Properties predicted by machine learning for real and hypothetical materials (not first-principles results)

With ML-r2SCAN+rVV10, we obtain for C₇H₅KO₅S [P-1] a valence-band hole effective mass of 8.9 m₀.
Calculations on hexagonal MnAs(10-10) on a cubic IrP₃(100) substrate with ML-r2SCAN+rVV10 (remark: this method failed a lab check) yield a work of interfacial separation of 1.60 J m-2.
With ML-r2SCAN with HSE06's shift, we obtain for amorphous Si₀.₆₈Mg₀.₂₂Zn₀.₁O₀.₆₉N₀.₆₆ (remark: a learned potential made the glass; this method failed a lab check) a predicted Tauc gap energy ET of 4.60 eV.
With ML-r2SCAN with hybrid band edges, we obtain for amorphous Al0.9Tm0.1O1.5 on GaN (remark: a learned potential made the glass; this method failed a lab check; 4f levels left out) an electron injection barrier of 2.46 eV.
With ML-r2SCAN, we obtain for Ni₃Nb₂S₂ [R-3m] a room-temperature resistivity of 86 μΩ-cm.
With ML-r2SCAN, we obtain for a (0001) slab of CuTe [P-3m1] a vacuum work function of 5.23 eV.
With ML-HSE06, we obtain for Zr2GeN4 [Fd-3m] a predicted band-gap energy of 0.31 eV.
Calculations on C replacing O (C(O)) in Sc₃Al₆Cr₂IrO₁₈ [R-3] with ML-r2SCAN with HSE06 band edges (remark: further charges may be stable) yield an acceptor ionization energy (0/-) of 1.58 eV.
Calculations on a single Co ↔ Si site swap in CoSi [Pnma] (charge: 0) with ML-r2SCAN yield an energy cost of swapping two nearby atoms of 3.60 eV.
With an ML model of the study of a defect (r2SCAN, against HSE06's band edges, with one trapped carrier's self-interaction removed), we obtain for As replacing Te (As(Te)) in BaTe₂O₆ [Cmcm] (remark: further charges may be stable) a formation energy of the defect with the Fermi level at mid-gap, under growth conditions that favour it of 1.53 eV.
With ML-r2SCAN, we obtain for a (170) slab of YRhAu [Cmcm] a vacuum work function of 3.74 eV.
With ML-r2SCAN, we obtain for HfTi3Zn6Pt2Rh [P2221] a plasma frequency of 2.32 eV.
Calculations on an O interstitial (Oᵢ) in TcSeS [P6₃mc] with an ML model of the study of a defect (r2SCAN+rVV10, against HSE06's band edges) (remark: further charges may be stable) yield a formation energy of the defect with the Fermi level at mid-gap, under growth conditions that favour it of 2.16 eV.
Calculations on N vacancy in Sr4TiN4 [P-1] (in the growth that favours it most) with ML-r2SCAN with HSE06 band edges (remark: further charges may be stable) yield a midgap formation energy of -0.02 eV.
Calculations on the crystalline Nb₃ZrN₄/amorphous HfSiO₄ interface, interfacial oxygen 7 nm⁻² with ML-r2SCAN (remark: a learned potential made the glass; this method failed a lab check) yield an effective gate work function φm,eff of 5.21 eV.
With ML-r2SCAN+U, we obtain for a (0001) slab of NiSnSeO₆ [P-31c] an E_surf of 1.16 J m-2.
With ML-HSE06 with spin–orbit coupling, we obtain for the SiGe (Ge fraction 0.84375)–Ge heterointerface, coherently strained to (001)-oriented Al₀.₁₂₅Ga₀.₈₇₅P (remark: this method failed a lab check) a valence band step from Ge to Si₀.₁₅₆₂₅Ge₀.₈₄₃₇₅ of -0.18 eV.
Calculations on the Mg(0001)/ML WSi₂N₄ junction with ML-r2SCAN+rVV10 yield an unrelaxed W_sep of 0.21 J m-2.
Calculations on Ba₂FeF₆ [Cmce] with ML-r2SCAN+U+rVV10 yield a valence-band hole effective mass of 41 m₀.
With ML-r2SCAN+rVV10, we obtain for C₁₀H₁₄O [Cmc2₁] (remark: without LO-TO splitting) a highest optical phonon frequency at Γ of 3183 1/cm.
Calculations on amorphous HfO₂-Al₂O₃-Nb₂O₅ (molar ratio 63:21.2:15.8) with ML-r2SCAN+rVV10 (remark: a learned potential made the glass) yield a formation energy per atom (E_form) of -3.37 eV atom⁻¹.
Calculations on a (0001) slab of Cs₂HF [R-3m] with ML-r2SCAN yield an IP of 3.43 eV.
With ML-r2SCAN, we obtain for the (0001) surface of LaGe3SbRh3 [P63mc] a vacuum work function of 4.32 eV.
Calculations on CaGeC₂O₆ [Pmn2₁] with ML-r2SCAN+U yield a predicted band-gap energy of 4.31 eV.